According to ML-r2SCAN+rVV10, the (0001) B₄F₂₄H₁₆Si₆Ti surface in R3 has a surface energy per unit area of 0.06 J/m^2.
According to ML-DFT-r2SCAN, the (102) surface of Hf3Sc4Ag2Mo in Fmmm has a surface energy per unit area of 1.55 J/m^2.